Estimates for ideal, clean interfaces

## R-3m Bi(01-12) on Pnma Ca2Si(100)
ML-r2SCAN+rVV10 results
remark: this method failed a lab check: work of separation
work of separation: 1.07 J/m²

## CsCl-type TiTc (100) on rhombohedral KLaTe2 (0001)
ML-r2SCAN+rVV10 results
remark: this method failed a lab check: work of separation
work of separation: 0.39 J/m²